Output of a DFT surrogate:

## junction between SrTi0.75Sn0.25O3 and NaSb0.25Nb0.75O3, coherently strained to (001)-oriented CaZrO3
an ML model of a dielectric-dependent hybrid+SOC results
remark: this method failed a lab check
band offset VBM(SrSn0.25Ti0.75O3) − VBM(NaNb0.75Sb0.25O3): 0.14 eV

## junction between β-Ga2O3 and β-In0.5Al1.5O3, coherently strained to (010)-oriented β-Al0.5In0.5GaO3
an ML model of a dielectric-dependent hybrid+SOC results
remark: this method failed a lab check
band offset VBM(β-Ga2O3) − VBM(β-Al1.5In0.5O3): 0.28 eV

## junction between β-In0.25Al0.75GaO3 and β-Al1.5In0.25Ga0.25O3, coherently strained to (001)-oriented β-Al0.5In0.25Ga1.25O3
an ML model of a dielectric-dependent hybrid+SOC results
remark: this method failed a lab check
band offset VBM(β-Al0.75In0.25GaO3) − VBM(β-Al1.5In0.25Ga0.25O3): 0.28 eV

## junction between Ca0.5Sr0.5SnO3 and SrTiO3, coherently strained to (001)-oriented SrTiO3
an ML model of a dielectric-dependent hybrid+SOC results
remark: this method failed a lab check
band offset VBM(Sr0.5Ca0.5SnO3) − VBM(SrTiO3): -1.05 eV